Rough figures, taken from calculations and perturbed at random.

At the approximate r2SCAN+rVV10 with HSE06 band edges level, the electron barrier for SrTl (100) deposited on AlN (10-10) (remark: this method failed a lab check: a barrier's change between two metals on one substrate) is about 3.1 eV.
The segregation energy (from the interior of Ge) that approximate DFT-HSE06 assigns to Sn in place of Ge or Si at the interface of Ge on Si(111) (1.95×10¹⁴ per cm²) is -0.1 eV.
This section concerns Sc in place of Ga or In at the interface of In0.5Ga0.5As on InP(001) (0.72×10¹⁴ per cm²), whose segregation energy (from the interior of In0.5Ga0.5As) in approximate DFT-r2SCAN is -0.17 eV.
Estimated migration barrier (in all three dimensions) for Br migration by the interstitial mechanism in ZnS (F-43m, zinc-blende, charge -1) (approximate DFT-r2SCAN): about 0.4 eV.
Property: segregation energy per defect; system: a Σ5(310) GB in W with interstitial B at site 1; approximate r2SCAN (Ansatz, on a learned potential's structure, mesh ang: 32) value: -4.55 eV.
In this work, the electron barrier for V3Sb (100) deposited on Cs2O (0001) (remark: this method failed a lab check: a barrier's change between two metals on one substrate) at the approximate r2SCAN+rVV10 with HSE06 band edges level is about 1.6 eV.
Question: For the complex formed by a N-for-O substitution and a Mg-for-Hf substitution in o-HfO2 (Pca2_1) (remark: Mg_Hf–N_O(-1) has rearranged away from the named sites; the host may rearrange around Mg_Hf–N_O(-1)), what is the transition level above valence band (-1/-3) in approximate DFT-HSE06? Answer: 2.7 eV.
Within approximate DFT-HSE06, the transition level below conduction band (+2/+1) for the complex formed by N on the O site and a B-for-Si substitution in sinoite (Si2N2O) comes to about 6.24 eV.
For the transition level above valence band (0/-2) of F on O's site next to In on Hf's site in monoclinic HfO2 (P21/c), approximate PBE0 yields 5.25 eV.
[approximate PBE0] The transition level above valence band (0/-1) for the complex formed by a Mg-for-Zn substitution and a Li-for-Zn substitution in ZnGaInO4 (P2/m, an ordered alloy) is about 0.7 eV.
In approximate DFT-r2SCAN, the segregation energy (from the interior of Si) associated with B in place of Ge or Si at the interface of Si0.75Ge0.25 on Si(110) (0.6×10¹⁴ per cm²) (remark: the alloy is an ordered stand-in) is about -0.13 eV.
[approximate DFT-HSE06] The binding energy (positive if they attract) (O_i(0) + O_i(0) → O_i–O_i(0)) for the complex formed by an O interstitial and an O interstitial in monoclinic ZrO2 (P2_1/c) (remark: O_i–O_i(0) is lower with its parts further apart) is about -0.05 eV.
The unrelaxed work of separation that approximate DFT-r2SCAN assigns to the interface between largely disordered IrTi and HfO2, with 2 O/nm² at the interface (remark: a learned potential made the glass) is 4.82 J/m².
Using approximate DFT-HSE06, we find that the transition level above valence band (+2/+1) for the complex formed by a Sn-for-Ga substitution and a Mn-for-Ga substitution in GaN is 0.17 eV.
Approximate HSE06 (VASP, on a learned potential's structure, coarse mesh) puts the segregation energy per defect for a Σ5(210) grain boundary in Ir with substitutional S at the loose site at about -2.22 eV.
Here the electron barrier for the Hf0.9Ti0.1O2/4H-SiC heterojunction (remark: a learned potential made the glass; this method failed a lab check: barrier for electrons) is given by approximate r2SCAN with hybrid band edges as 0.94 eV.
[approximate DFT-r2SCAN] The transition level above valence band (-1/-2) for the complex formed by an O vacancy and a C-for-O substitution in m-ZrO2 is about 4.0 eV.
The approximate DFT-r2SCAN prediction for the segregation energy (from the interior of Si0.75Ge0.25) of substitutional Sn on Ge or Si sites at the Si0.75Ge0.25/Si(001) interface (1.69×10¹⁴ per cm²) (remark: the alloy is an ordered stand-in) is about 0.00 eV.
